Surrogate-model predictions

crystal, symmetry, case, theory, result
Si-I, -, one B atom in place of a host Si atom immediately neighbouring one Ni atom in place of a host Si atom, ML-predicted HSE06, energy gain upon B_Si(-1) + Ni_Si(+1) → B_Si–Ni_Si(0) 0.45 eV
monoclinic HfO2, P21/c, interstitial Li next to interstitial Li, ML-estimated HSE06, neutral binding energy 0.76 eV
sinoite (Si2N2O), -, Sn substituting for Si immediately neighbouring I substituting for N, ML-predicted HSE06, binding energy (positive if they attract) (I_N(+2) + Sn_Si(0) → I_N–Sn_Si(+2)) 0.25 eV
wurtzite ZnO, -, "interstitial nickel next to an extra, interstitial nickel atom", ML-HSE06, binding energy for all-neutral constituents 0.3 eV
"Hf0.5Zr0.5O2 in hafnia's polar orthorhombic form, with Hf and Zr in alternate (001) planes", -, Al on Hf's site next to S on O's site, surrogate HSE06, binding energy (attraction positive) for Al_Hf(-1) + S_O(+2) → Al_Hf–S_O(+1) 1.79 eV
bixbyite In2O3, Ia-3, nearest-neighbour configuration of Si at a site normally held by In and one Ag atom in place of a host In atom, surrogate HSE06, binding energy (positive if they attract) (Ag_In(-1) + Si_In(+1) → Ag_In–Si_In(0)) 0.98 eV
wurtzite AlN, -, Mn substituting for Al paired with a N atom at an interstitial site, ML-predicted HSE06, fixed-charge binding energy (q = -4) -0.81 eV
monoclinic ZrO2, -, C on O's site next to a vacancy of Zr, ML-estimated HSE06, binding energy (positive if they attract) (Fermi level at the host's own trapped hole's level) 2.64 eV
4H-SiC, -, complex of Ga replacing a C atom and an O atom at an interstitial site, ML-estimated HSE06, binding energy (positive if they attract) (Ga_C(-1) + O_i(-2) → Ga_C–O_i(-3)) -0.68 eV
α-Al2O3, -, Lu occupying one Al site and Sc substituting for Al side by side, surrogate HSE06, binding energy for E_F pinned at the valence band's top 0.03 eV
CuAu-type InGaAs2, -, "La_In substitution next to a Mo atom occupying a Ga site, an ordered alloy", surrogate HSE06, defect-pair binding energy for La_In(0) + Mo_Ga(0) → La_In–Mo_Ga(0) 0.04 eV
β-Ga2O3, -, Y on Ga's site next to a vacancy of Ga, ML-predicted HSE06, binding energy of the pair in charge state -3 0.44 eV
bulk 2H-MoS2, -, Hf on Mo's site next to interstitial Cr, surrogate HSE06, neutral-state association energy 3.35 eV
zinc-blende GaP, F-43m, Sc substituting for Ga next to a vacancy on the P site, ML-predicted HSE06, "complex binding energy, Sc_Ga(0) + v_P(-2) → Sc_Ga–v_P(-2) 0.9 eV"
diamond, -, "boron substituting for carbon next to an extra, interstitial hydrogen atom", ML-HSE06, fixed-charge binding energy (q = -2) -1.33 eV